These calculated values have been blurred a little, so none is exact.

Approximate HSE predicts the E_b for Fermi level at the host's own trapped hole's level (isolated defects minus complex) for the fluorine–yttrium complex (F(O)–Y(Hf)) in monoclinic HfO2 (remark: the host may rearrange around Y_Hf(+1)) to be -0.04 eV.
For the E_b for F(N)[2+] + v(Ga)[0] → (F(N)-v(Ga))[2+] (isolated defects minus complex) of the fluorine–vacancy complex (F(N)–v(Ga)) in wurtzite GaN, approximate r²SCAN yields about 1.5 eV.
The E_b for La(Zr)[−] + N(O)[2+] → (La(Zr)-N(O))[+] (isolated defects minus complex) for La on Zr's site next to N on O's site in HfZrO4 (Pc, an ordered alloy), according to approximate PBE0, is about 0.8 eV.
With the approximate HSE functional, the E_b for C(B)[−] + C(B)[+] → (C(B)-C(B))[0] (isolated defects minus complex) for the carbon–carbon complex (C(B)–C(B)) in cubic BN works out to 1.35 eV.
Next is the aluminum–vacancy complex (Al(Ga)–v(N)) in hexagonal GaN, where approximate r²SCAN puts the E_b for Al(Ga)[0] + v(N)[3+] → (Al(Ga)-v(N))[3+] (isolated defects minus complex) at -0.2 eV.
For Be on Al's site next to Te on As's site in zinc-blende AlAs (F-43m), the E_b for E_F at midgap (isolated defects minus complex) at the approximate HSE level of theory is 0.56 eV.
In this work, the E_b for E_F at the CBM (isolated defects minus complex) for the nitrogen–fluorine complex (N(C)–F(i)) in 4H-SiC at the approximate HSE level is 1.11 eV.
When the gallium–hydrogen complex (Ga(Hf)–H(i)) in ordered Hf0.5Zr0.5O2 (Pc, an ordered alloy) is treated with approximate HSE, the E_b for Ga(Hf)[−] + H(i)[−] → (Ga(Hf)-H(i))[2−] (isolated defects minus complex) is about 0.2 eV.
The approximate HSE E_b for Se(Si)[+] + v(Si)[−] → (Se(Si)-v(Si))[0] (isolated defects minus complex) for Se on Si's site next to a vacancy of Si in diamond cubic Si (Fd-3m) is 2.69 eV.
With approximate PBE0, the E_b for C(O)[0] + v(O)[2+] → (C(O)-v(O))[2+] (isolated defects minus complex) for the carbon–vacancy complex (C(O)–v(O)) in ordered Hf0.5Zr0.5O2 (Pc, an ordered alloy) is 1.15 eV.
For the silver–vacancy complex (Ag(Zn)–v(S)) in zinc-blende ZnS (F-43m), the E_b for Ag(Zn)[−] + v(S)[2+] → (Ag(Zn)-v(S))[+] (isolated defects minus complex) at the approximate r²SCAN level of theory is about 1.03 eV.
According to approximate HSE, the E_b for Ti(Ga)[0] + Zr(Ga)[+] → (Ti(Ga)-Zr(Ga))[+] (isolated defects minus complex) for the titanium–zirconium complex (Ti(Ga)–Zr(Ga)) in beta-Ga2O3 (C2/m) equals about 0.06 eV.
For the chlorine–chlorine complex (Cl(O)–Cl(O)) in sapphire (Al2O3), the E_b for E_F at midgap (isolated defects minus complex) expected from approximate HSE is about -0.1 eV.
For N on O's site next to interstitial H in cubic Y2O3 (Ia-3), the approximate r²SCAN E_b for N(O)[−] + H(i)[+] → (N(O)-H(i))[0] (isolated defects minus complex) is 1.7 eV.
For the beryllium–nitrogen complex (Be(In)–N(P)) in zinc-blende InP, we find the approximate HSE E_b for Be(In)[−] + N(P)[0] + 3 h⁺ → (Be(In)-N(P))[2+] (isolated defects minus complex) to be 0.49 eV.
Approximate HSE | the carbon–yttrium complex (C(O)–Y(Hf)) in monoclinic HfO2 (P21/c) | E_b for E_F at the CBM (isolated defects minus complex) | about -0.68 eV
In approximate HSE, the E_b for E_F at the CBM (isolated defects minus complex) associated with the tin–yttrium complex (Sn(Hf)–Y(Hf)) in monoclinic HfO2 is about -0.47 eV.
